# Output of a DFT surrogate

Mg3ZrTa4O15 (Pc), (011) surface by ML-r2SCAN => surface energy 1.31 J/m²
tetragonal ZrNb2Ga10Sn (P4/mmm) by ML-r2SCAN => estimated band gap 0.00 eV